crystal  theory  remark  W_sep (unrelaxed) [J m-2]
amorphous HfO₂/Pd₃Hf interface, with 2 interfacial O atoms per nm²  ML-r2SCAN  a learned potential made the glass  3.2
amorphous HfSiO₄/IrW interface  ML-r2SCAN  a learned potential made the glass  1.6
amorphous SiO₂/Pd₃W interface  ML-r2SCAN  a learned potential made the glass  0.3
amorphous HfSiO₄/NbSr interface, with 7 interfacial O atoms per nm²  ML-r2SCAN  a learned potential made the glass  2.2
BaPt on amorphous HfSiO4  ML-r2SCAN  a learned potential made the glass  1.6
amorphous HfO₂/largely disordered Ru₃Pb interface  ML-r2SCAN  a learned potential made the glass  1.0
amorphous SiO₂/crystalline TaTiN₂ interface  ML-r2SCAN  a learned potential made the glass  0.4
amorphous Al₂O₃/crystalline MoWC₂ interface, with 7 interfacial O atoms per nm²  ML-r2SCAN  a learned potential made the glass  1.8
amorphous SiO₂/CaIr interface  ML-r2SCAN  a learned potential made the glass  1.9
amorphous HfO₂/crystalline Nb₃Ta interface  ML-r2SCAN  a learned potential made the glass  3.0
amorphous HfO₂/crystalline BeCr interface, with 2 interfacial O atoms per nm²  ML-r2SCAN  a learned potential made the glass  3.0
amorphous Al₂O₃/crystalline CuN interface  ML-r2SCAN  a learned potential made the glass  1.2